crystal	space group	case	theory	remark	result
Rb5Sc5Se2S3O5	P-3m1	-	ML-r2SCAN+rVV10	-	m_e* 0.8 m0
film of orthorhombic TiGe2 (010) on trigonal La2O3 (0001)	-	-	ML-r2SCAN+rVV10 with HSE06 band edges	this method failed a lab check	Φ_Bn 2.0 eV
interface of β-Al0.5In0.25Ga1.25O3 with β-AlGa0.75In0.25O3 on β-Ga2O3(010)	-	-	an ML model of a dielectric-dependent hybrid + spin-orbit coupling	this method failed a lab check	conduction-band offset (β-AlIn0.25Ga0.75O3 minus β-Al0.5In0.25Ga1.25O3) 0.4 eV
a-Al0.51Si0.4Ti0.09O0.93N0.54	-	-	ML-DFT-HSE06	a learned potential made the glass	estimated E_g (with band tails) 3.3 eV
Li5SbO5	C2/m	(010) surface	ML-DFT-r2SCAN	-	VBM depth below vacuum 5.8 eV
Ag3PSe4	I-42m	(101) slab, from the bulk band edges	ML-DFT-r2SCAN	-	VBM depth below vacuum 5.2 eV
BaMg6Sn4	P-6m2	-	ML-DFT-r2SCAN	-	ΔH_f -0.3 eV atom⁻¹
ZrScCoPdRu	Fmm2	-	ML-DFT-r2SCAN	-	ΔH_f -0.5 eV atom⁻¹